Estimates, from a fitted model

Columns: ML-estimated fundamental gap [eV]; ML-estimated shear modulus [gigapascals]; ML-estimated average atomic volume [Å^3]; ML-estimated thermal conductivity λ [W/m·K]
Mg0.96Cr0.04F2: 7.67, 53, 10.98, 10.0
HgHo2Te4: 0.77, 17, 32.8, 0.86
K3NdSb2O8: 3.89, 35, 16.31, 2.01
PdEu2SrO5: 2.00, 57, 13.71, 3.54
HgK2Se2: 2.38, 10, 32.4, 0.87
Rb0.5Cs0.5YCdTe3 (Cmcm): 1.79, 12, 36.2, 0.69
CuMnSbSe3: 1.02, 20, 23.1, 0.98
Pb0.9In0.1Te0.45Se0.35S0.2: 0.45, 22, 30.2, 0.59
Cs2FeZr3Se8: 0.86, 14, 29.4, 0.67
Tl2Zn3Te4: 1.39, 15, 29.3, 0.75
Ba0.2Sc2Mn1.8O7: 1.85, 110, 10.47, 3.93
Gd6SiS3O8: 3.67, 60, 15.73, 2.32
Zn2Se2Te2Ge: 1.26, 21, 26.7, 1.80
ZnSe0.1O0.9: 2.77, 42, 12.91, 9.9
Li2NiGeS4: 1.76, 21, 19.00, 3.03
As2S3O11: 5.25, 12, 14.33, 2.80